Estimated by a model fitted to DFT

1. diamond cubic Si, substitutional Mg impurity next to a N interstitial: ML-HSE06 binding energy (positive if they attract) (Mg_Si(-1) + N_i(0) → Mg_Si–N_i(-1)) 1.78 eV
2. zincblende GaAs (No. 216), Ga-site Nb next to a F interstitial: ML-estimated HSE06 binding energy (positive if they attract) (Nb_Ga(+1) + F_i(-1) → Nb_Ga–F_i(0)) 0.6 eV
3. 4H-SiC (P63mc), Sb on Si's site next to interstitial C: surrogate HSE06 binding energy (positive if they attract) (Sb_Si(+1) + C_i(0) → Sb_Si–C_i(+1)) -0.22 eV
4. ferroelectric orthorhombic HfO₂, Hf-site Sr next to a Mn interstitial: surrogate HSE06 binding energy (positive if they attract) (Fermi level at the conduction band's bottom) -0.41 eV
5. h-BN (No. 194), B-site W next to a Li interstitial: estimated HSE06 binding energy (positive if they attract) (W_B(-1) + Li_i(-1) → W_B–Li_i(-2)) 2.09 eV
6. sinoite (Si₂N₂O), Cu interstitial next to a Mn interstitial: surrogate HSE06 binding energy (positive if they attract) (Cu_i(-1) + Mn_i(-1) → Cu_i–Mn_i(-2)) 0.13 eV
7. 2H-AlN, Al-site As next to Al-site Fe: surrogate HSE06 binding energy (positive if they attract) (As_Al(0) + Fe_Al(-1) → As_Al–Fe_Al(-1)) 0.42 eV
8. monoclinic Ga₂O₃, Ga-site Be next to a Cu interstitial: surrogate HSE06 binding energy (positive if they attract) (Be_Ga(-1) + Cu_i(+1) → Be_Ga–Cu_i(0)) 1.11 eV
9. wurtzite GaN, Ga-site Ba next to Ga-site Sc: surrogate HSE06 binding energy (positive if they attract) (Ba_Ga(+1) + Sc_Ga(0) → Ba_Ga–Sc_Ga(+1)) 0.18 eV
10. α-Al₂O₃, Al-site Ca next to Al-site Li: surrogate HSE06 binding energy (positive if they attract) (between neutral defects) 1.48 eV
11. 2H-MoS₂, Mo-site Ti next to a Mn interstitial: ML-predicted HSE06 binding energy (positive if they attract) (Fermi level at the conduction band's bottom) 1.29 eV
12. zinc-blende InP (F-43m), N on P's site next to Si on In's site: surrogate HSE06 binding energy (positive if they attract) (between neutral defects) -0.09 eV
13. tungstenite (WS₂) (No. 194), W-site As next to W-site Be: ML-HSE06 binding energy (positive if they attract) (Fermi level at mid-gap) -0.32 eV
14. zinc-blende ZnS (F-43m), interstitial Cl next to interstitial F: ML-HSE06 binding energy (positive if they attract) (Fermi level at the valence band's top) 0.47 eV
15. wurtzite BeO (P63mc), Sc on Be's site next to Ti on Be's site: surrogate HSE06 binding energy (positive if they attract) (between neutral defects) 1.37 eV
16. CaF2 (Fm-3m), Li on Ca's site next to W on Ca's site: surrogate HSE06 binding energy (positive if they attract) (between neutral defects) 5.92 eV
17. monoclinic ZrO2 (P21/c), C on Zr's site next to Hf on Zr's site: ML-predicted HSE06 binding energy (positive if they attract) (C_Zr(-4) + Hf_Zr(0) → C_Zr–Hf_Zr(-4)) 0.13 eV
18. zincblende GaSb, antisite Ga on the Sb sublattice next to an O interstitial: ML-estimated HSE06 binding energy (positive if they attract) (Ga_Sb(-1) + O_i(0) → Ga_Sb–O_i(-1)) 0.56 eV
19. monoclinic Hf1 O4 Zr1 (No. 7), Zr-site Al next to Zr-site Sr, ordered alloy: ML-predicted HSE06 binding energy (positive if they attract) (between neutral defects) 1.36 eV
20. α-quartz SiO₂ (No. 154), Si-site Cu next to Si-site Mg: ML-estimated HSE06 binding energy (positive if they attract) (between neutral defects) 2.82 eV
21. rhombohedral LaAlO₃ (No. 167), La-site Sr next to a F interstitial: estimated HSE06 binding energy (positive if they attract) (Fermi level at mid-gap) 0.06 eV
22. alpha-SnO, Sn-site Ge next to Sn-site Y: estimated HSE06 binding energy (positive if they attract) (Ge_Sn(0) + Y_Sn(+1) → Ge_Sn–Y_Sn(+1)) 0.09 eV
23. cubic BAs (F-43m), F on As's site next to a vacancy of B: ML-estimated HSE06 binding energy (positive if they attract) (F_As(+1) + v_B(0) → F_As–v_B(+1)) 2.69 eV
24. cubic Y₂O₃, Y-site Nb next to a H interstitial: estimated HSE06 binding energy (positive if they attract) (Fermi level at the conduction band's bottom) 0.13 eV
25. rutile GeO₂ (No. 136), Ge-site Sb next to a Ni interstitial: ML-HSE06 binding energy (positive if they attract) (between neutral defects) 0.18 eV
26. CuAu-I ordered InGaAs₂ (No. 115), Ga-site Ti next to a N interstitial, ordered alloy: ML-estimated HSE06 binding energy (positive if they attract) (Ti_Ga(+1) + N_i(0) → Ti_Ga–N_i(+1)) 0.44 eV
27. cubic Sc₂O₃, O-site C next to a F interstitial: ML-HSE06 binding energy (positive if they attract) (C_O(0) + F_i(-1) → C_O–F_i(-1)) 1.24 eV
28. wurtzite ZnO, Zn-site Na next to Zn-site Na: estimated HSE06 binding energy (positive if they attract) (Na_Zn(-1) + Na_Zn(-1) + h⁺ → Na_Zn–Na_Zn(-1)) -0.07 eV
29. bixbyite In2O3 (Ia-3), Zr on In's site next to interstitial C: ML-predicted HSE06 binding energy (positive if they attract) (Fermi level at the conduction band's bottom) 0.33 eV
30. anatase TiO2 (I41/amd), B on Ti's site next to Mg on Ti's site: ML-predicted HSE06 binding energy (positive if they attract) (between neutral defects) 1.05 eV
31. zircon (ZrSiO₄), Si-site Ga next to Si-site Mg: ML-estimated HSE06 binding energy (positive if they attract) (Ga_Si(-1) + Mg_Si(0) → Ga_Si–Mg_Si(-1)) 0.38 eV
32. zincblende ZnSe (No. 216), Se-site F next to a N interstitial: estimated HSE06 binding energy (positive if they attract) (F_Se(+1) + N_i(0) → F_Se–N_i(+1)) 0.89 eV